Machine-learning estimates, not calculations

Compound & System & Theory & Energy lowering upon pairing, F_O(+1) + P_O(-1) → F_O–P_O(0) [eV] \\
\hline
baddeleyite-type HfO2 & F_O-P_O pair & ML-HSE06 & 0.52 \\